# Values estimated by a neural network for materials that may not exist (not calculations)

When the (11-20) Li2CaNiO3 surface (R3m) is calculated with ML-r²SCAN+U+rVV10, the E_vac − E_VBM is 4.22 eV.

When an amorphous SiO2/HfO2 stack with an oxide layer whose cations are 50% tantalum and 50% zirconium at a combined areal density of 10.9×10¹⁴ cm⁻² is calculated with ML-r²SCAN (remark: a learned potential made the glass; this method failed a lab check; the HfO2 is largely crystalline), the threshold-voltage change (ΔVTH) is -0.115 V.